# Properties predicted by machine learning (not calculations)

We ran ML-r2SCAN+rVV10 on the NbTiSe₄ bilayer (remark: this method failed a lab check) and found that its interfacial work of separation is 0.355 J m⁻². We ran ML-r2SCAN+U on Re₃NiLa₅O₁₆ (space group P1̄) and found that its m_h* is 7.9 m₀. We ran ML-r2SCAN+rVV10 with HSE06 band edges on the hexagonal LaCu₂ (101̄1)/cubic PbSe (100) contact (remark: this method failed a lab check) and found that its φ_Bn is -0.31 eV. When the (010) face of MoW₁₂Sc₇O₄₈ (space group P1) is calculated with ML-r²SCAN, the surface formation energy is 0.62 J m⁻².